# Properties predicted by machine learning for possibly hypothetical materials (not first-principles results)

Compound  Space group  Theory  ε2 at 0.75 eV excluding the intraband (Drude) term
Os6GeB2  Immm  ML-r²SCAN  69